# Values estimated by a neural network

compound, symmetry, system, method, remark, result
Ag1 Ge14 Pb1, "P4/mmm, tetragonal", -, ML-r2SCAN, -, estimated energy band gap 0.0 eV
Li11 Lu10 Nb1 O25 W1, "R3, rhombohedral", -, ML-r²SCANh, -, static dielectric constant 18
"In0.875Ga0.125As0.5625Sb0.4375/InP0.3125As0.6875 interface, (001) orientation, at the in-plane lattice constant of InAs", -, -, ML-HSE06 + spin-orbit coupling, this method failed a lab check, CBO (InAs0.6875P0.3125 relative to In0.875Ga0.125As0.5625Sb0.4375) -0.1 eV
Bi2 Ca1 O8 P2 Sr1, "R-3m, rhombohedral", -, ML-r²SCAN and r²SCAN+rVV10, -, static dielectric constant 19
rhenium(0001) coating on lithium phosphate (010) (lithiophosphate type), -, -, ML-r²SCAN+rVV10 with HSE06 band edges, -, n-type Schottky barrier height 4.1 eV
"LaLu0.75Al0.25O3/PbTi0.25Zr0.75O3 interface, (001) orientation, at the in-plane lattice constant of SrTiO3", -, -, an ML model of a dielectric-dependent hybrid + spin-orbit coupling, this method failed a lab check, VBO (LaAl0.25Lu0.75O3 relative to PbZr0.75Ti0.25O3) -0.4 eV
amorphous Sn69Mo19Ga12 oxide, -, -, ML-r²SCAN+rVV10, a learned potential made the glass, formation energy E_f -1.9 eV per atom
Ba1 O17 Sc4 Si5, "P21/m, monoclinic", -, ML-r2SCAN, -, heat of formation -3.4 eV per atom
C7 Re2 Sc5 (131) surface, "Cmmm, orthorhombic", -, an ML model of the study of adsorption in HSE06+D4 (starting from r²SCAN's structures), -, ΔE_F* (HSE06+D4) -2.7 eV
As1 Be2 Ge2 P3, "C2, monoclinic", Ta_{Ge} center, ML-r²SCAN with HSE06 band edges, further charges may be stable, charge-state transition level (−/0) referenced to the VBM 1.3 eV
Zn0.8125Mg0.1875S0.1875Te0.8125/In0.0625Ga0.9375As0.125Sb0.875 on In0.7Al0.3As(001), -, -, ML-HSE06 + spin-orbit coupling, this method failed a lab check, CBO (In0.0625Ga0.9375As0.125Sb0.875 relative to Zn0.8125Mg0.1875S0.1875Te0.8125) -0.4 eV
Mo3Ga on GaAs(001), -, -, ML-r²SCAN with HSE06 band edges, this method failed a lab check, n-type Schottky barrier height 0.6 eV